Estimated by a model fitted to DFT

ML-estimated r2SCAN+rVV10 run on trigonal MgI2 (0001) with a rhombohedral B (11-20) overlayer finished: work of separation = 0.19 J/m²
ML-estimated r2SCAN+rVV10 run on Fd-3m ScNi2(100) on Pm-3n V3Sb(100) finished: work of separation = 4.39 J/m²
ML-estimated r2SCAN+rVV10 run on P-3m1 Ta2C(0001) on Pm-3m TmMg(100) finished: work of separation = 3.23 J/m²
ML-estimated r2SCAN+rVV10 run on cubic NbO (100) with a TaN (11-20) [P-62m] overlayer finished: work of separation = 5.05 J/m²
ML-estimated r2SCAN+rVV10 run on monoclinic Pt3Si (10-1) with a tetragonal CoPt (001) overlayer finished: work of separation = 3.67 J/m²
ML-estimated r2SCAN+rVV10 run on orthorhombic SrBi2Ta2O9 (100) with a monoclinic InTaO4 (010) overlayer finished: work of separation = 1.29 J/m²
ML-estimated r2SCAN+rVV10 run on Pnnm RuAs2(010) on R-3m B6As(01-12) finished: work of separation = 3.53 J/m²
ML-estimated r2SCAN+rVV10 run on hexagonal WC (10-10) with a rock-salt NdSb (100) overlayer finished: work of separation = 2.19 J/m²
ML-estimated r2SCAN+rVV10 run on fluorite-type PrH2 (110) with a hexagonal LaCu2 (10-10) overlayer finished: work of separation = 1.79 J/m²
ML-estimated r2SCAN+rVV10 run on Rh (001) coating on Ti-terminated Ti3SiC2 (0001) (312 MAX structure) (remark: this method has passed no lab check, and failed one on pairs that react) finished: work of separation = 6.35 J/m²
ML-estimated r2SCAN+rVV10 run on Im-3m Na(110) on Fddd Ag2SO4(011) (remark: this method failed a lab check: work of separation) finished: work of separation = 1.55 J/m²
ML-estimated r2SCAN+rVV10 run on NiAl (110) coating on OsB2 (210) (ruthenium diboride structure) (remark: this method has passed no lab check, and failed one on pairs that react) finished: work of separation = 3.18 J/m²
ML-estimated r2SCAN+rVV10 run on hexagonal Zr (0001) with a hexagonal MnSb (10-10) overlayer finished: work of separation = 2.8 J/m²
ML-estimated r2SCAN+rVV10 run on hcp Tl (0001) with a hexagonal NbB2 (10-11) overlayer finished: work of separation = 1.31 J/m²
ML-estimated r2SCAN+rVV10 run on half-Heusler ThNiSn (110) with an orthorhombic Sb2Se3 (100) overlayer finished: work of separation = 1.68 J/m²
ML-estimated r2SCAN+rVV10 run on Pm-3m YZn(110) on F-43m ZnSe(110) (remark: this method failed a lab check: work of separation) finished: work of separation = 1.62 J/m²
ML-estimated r2SCAN+rVV10 run on zinc-blende ZnTe (111)A with a cubic SnTe (111) overlayer finished: work of separation = 0.47 J/m²
ML-estimated r2SCAN+rVV10 run on P-AuBr (001) with a cubic MgAu (110) overlayer (remark: this method failed a lab check: work of separation) finished: work of separation = 0.44 J/m²
ML-estimated r2SCAN+rVV10 run on Pm-3m SrHg(100) on Pa-3 RuS2(100) (remark: this method failed a lab check: work of separation) finished: work of separation = 1.84 J/m²
ML-estimated r2SCAN+rVV10 run on tetragonal MgSiAs2 (100) with a trigonal CaMg2N2 (0001) overlayer finished: work of separation = 1.53 J/m²
ML-estimated r2SCAN+rVV10 run on Im-3m Mo(100) on Cmcm NiB(010) finished: work of separation = 3.84 J/m²
ML-estimated r2SCAN+rVV10 run on Fm-3m ThN(100) on I4/mmm Na2HgO2(001) (remark: this method failed a lab check: work of separation) finished: work of separation = 2.83 J/m²
ML-estimated r2SCAN+rVV10 run on Al3Sc (111) coating on SrO (110) (rock salt structure) (remark: this method failed a lab check: a work of adhesion's change between two substrates) finished: work of separation = 1.68 J/m²
ML-estimated r2SCAN+rVV10 run on Co (0001) coating on Ta3N5 (110) (pseudobrookite structure) (remark: this method failed its lab check) finished: work of separation = 2.23 J/m²
ML-estimated r2SCAN+rVV10 run on cubic CsCl (110) with a rhombohedral CaPtF6 (01-12) overlayer finished: work of separation = 0.42 J/m²
ML-estimated r2SCAN+rVV10 run on orthorhombic ZrGe2 (021) with a bcc K (110) overlayer finished: work of separation = 1.05 J/m²
ML-estimated r2SCAN+rVV10 run on hexagonal CuS (0001) with a marcasite-type NiSb2 (101) overlayer finished: work of separation = 1.05 J/m²
ML-estimated r2SCAN+rVV10 run on cubic AgBr (100) with a hexagonal Tc (0001) overlayer (remark: this method failed a lab check: work of separation) finished: work of separation = 1.66 J/m²
ML-estimated r2SCAN+rVV10 run on I41/amd YSi2(001) on Pm-3m TbZn(110) finished: work of separation = 2.31 J/m²
ML-estimated r2SCAN+rVV10 run on tetragonal InBi (001) with a cubic Ni3Ge (100) overlayer finished: work of separation = 1.89 J/m²
ML-estimated r2SCAN+rVV10 run on B2 YAg (100) with an orthorhombic Co2Si (100) overlayer finished: work of separation = 4.37 J/m²
ML-estimated r2SCAN+rVV10 run on P63/mmc PtSb(10-10) on P-3m1 Co2AlSi2(0001) finished: work of separation = 1.48 J/m²